Task: estimate the ML-r2SCAN+rVV10 result for BaBiS2F (space group P4/nmm, no. 129).
Answer: heat of formation -2.04 eV per atom

Task: estimate the ML-r2SCAN+rVV10 with HSE06 band edges result for the Ir(110)/1L InSe contact (remark: this method failed a lab check).
Answer: n-type SBH 0.70 eV

Task: estimate the ML-r²SCAN result for Sc4SrFe2Pt (space group R3m, no. 160).
Answer: bulk modulus 52 GPa

Q: What does ML-r²SCAN give for a neutral V_O center in Ba3MgTiWO9 (space group P6_3mc, no. 186) (μ_O at the O-rich limit)?
A: The E_form is 5.80 eV.

Task: estimate the ML-r²SCAN result for Zr3Os2AuSb3 (space group P-4, no. 81) (remark: without LO-TO splitting).
Answer: highest Γ-point phonon frequency 222 1/cm

Q: What does ML-r²SCAN give for YAuOTe (space group Cmme, no. 67) (remark: without LO-TO splitting)?
A: The highest Γ-point phonon frequency is 471 1/cm.

Task: estimate the ML-LDA result for the (100) surface of PbGe7 (space group P-43m).
Answer: surface energy γ 0.87 J/m²

Q: What does ML-r2SCAN+rVV10 give for Pb(111) on LiTaO3(10−10) (lithium niobate structure) (remark: this method failed a lab check)?
A: The reversible work per unit area to separate the interface into two free surfaces is 0.35 J/m².

Task: estimate the ML-r2SCAN with HSE06 band edges result for O vacancy in SrZn(BO3)F (space group P-6) (in the growth that favours it most) (remark: further charges may be stable).
Answer: formation energy with the Fermi level at midgap 1.82 eV

Task: estimate the ML-r2SCAN+rVV10 result for I41/amd Sn(100) on P63/mmc Ru2B3(10-12) (remark: this method failed a lab check).
Answer: work per unit area to separate the interface into two free surfaces 2.41 J/m²

Q: What does ML-r²SCAN give for TlIn3Ga4N8 (space group P-4) (temperature: 300)?
A: The average lattice thermal conductivity κL at 300 K without isotope scattering (Boltzmann transport equation, r2SCAN) is 39 W/mK.

Task: estimate the ML-r2SCAN with HSE06's shift result for amorphous In8Ge47Se45 (at.%) (remark: a learned potential made the glass; this method failed a lab check).
Answer: estimated Eg (Tauc) 0.58 eV

Task: estimate the ML-GGA-PBEsol result for TiBr (space group P6_3/mmc, no. 194).
Answer: room-temperature resistivity 85 uOhm cm

Task: estimate the ML-HSE result for an Al_Si center in Si (space group Fd-3m, no. 227) (remark: further charges may be stable).
Answer: (0/-) CTL above the VBM 0.06 eV

Task: estimate the ML-r²SCAN result for β-NaHSO4 (remark: without LO-TO splitting).
Answer: highest Γ-point phonon frequency 3182 1/cm

Q: What does ML-HSE06 + SOC give for GaAs0.5Sb0.5/GaAs0.125P0.875 on AlAs(001) (remark: this method failed a lab check)?
A: The conduction band offset (second layer relative to the first layer) is -0.10 eV.

Q: What does ML-r²SCAN give for MgInGa4 (space group Immm, no. 71)?
A: The estimated band gap Eg is 0.00 eV.

Task: estimate the ML-r²SCAN result for CsSc19Ti3CrC15 (space group Cm).
Answer: shear modulus 47.9 GPa

Q: What does ML-r²SCAN give for Sc3AlGe2O10 (space group R-3m, no. 166)?
A: The average lattice thermal conductivity κL at 300 K without isotope scattering (Boltzmann transport equation, r2SCAN) is 7.3 W/mK.

Task: estimate the ML-HSE result for Ag4PbP12 (space group P2, no. 3).
Answer: estimated band gap Eg 1.02 eV

Q: What does ML-r²SCAN give for the Pd7Ba6 (0001) surface (space group R-3m, no. 166)?
A: The vacuum work function is 2.16 eV.

Q: What does ML-r2SCAN+rVV10 with HSE06 band edges give for an YB6(110)/cubic ZnS(110) Schottky contact (remark: this method failed a lab check)?
A: The n-type SBH is 1.29 eV.

Task: estimate the ML-r2SCAN with HSE06 band edges result for ZnO(10-10) covered by Sc5Si3 (remark: this method failed a lab check).
Answer: n-type SBH -0.25 eV

Task: estimate the ML-r²SCAN result for the (010) surface of Y16CoW7O48 (space group P1).
Answer: ionization potential 6.33 eV

Task: estimate the ML-r²SCAN result for amorphous Ge73W21Ga6 oxide (remark: a learned potential made the glass).
Answer: static dielectric constant 6.56

Q: What does an ML model of a dielectric-dependent hybrid + SOC give for SrGeO3/KTa0.5Nb0.5O3 on Ba0.5Pb0.5TiO3(001) (remark: this method failed a lab check)?
A: The valence band offset (first layer relative to the second layer) is 0.33 eV.

Q: What does ML-HSE give for the ScAs3O6 (10-1) surface (space group P2_1/m, no. 11) (from the bulk band edges)?
A: The ionization potential is 6.15 eV.

Task: estimate the ML-r²SCAN result for a neutral C vacancy in Ca3Ta4C5 (space group P-1) (C-rich).
Answer: E_form 2.37 eV

Q: What does ML-r²SCAN give for Na2HgCd2Te4 (space group C2/c, no. 15)?
A: The ε_inf is 7.01.

Q: What does ML-HSE give for amorphous As16Si13Sb46Se25 (remark: a learned potential made the glass)?
A: The estimated Eg (without band tails) is 1.46 eV.

Q: What does ML-r2SCAN+rVV10 give for the ZnSiO3(100)/PbI2(0001) [4H polytype] interface (remark: this method failed a lab check)?
A: The work per unit area to separate the interface into two free surfaces is 0.42 J/m².

Task: estimate the ML-GGA-PBEsol result for Sc6V21C26 (space group Fm-3m, no. 225).
Answer: heat of formation -0.56 eV per atom